Surrogate-model predictions

According to ML-predicted DFT-r2SCAN, interstitial Ga (Ga_i) diffusion in lanthanum aluminate (LaAlO3) (space group R-3c) (rhombohedral, q=+3) has a migration barrier of 0.93 eV.

According to surrogate DFT-HSE06, an As antisite on the Ga site next to a La-on-Ga substitution in zinc-blende gallium arsenide has a complex binding energy (As_Ga^{+1} + La_Ga^{0} -> (As_Ga–La_Ga)^{+1}, isolated defects minus complex) of 0.17 eV.

According to ML-predicted DFT-HSE06, an Ag-on-Be substitution next to an interstitial N atom in wurtzite beryllium oxide (remark: shallow levels aren't counted) has a (-1/0) acceptor level above the valence band of 3.9 eV.

At the ML-DFT-HSE06 level, interstitial Te (Te_i) diffusion in boron arsenide (BAs) (space group F-43m) (zinc-blende, q=-2) shows a migration barrier of 1.85 eV.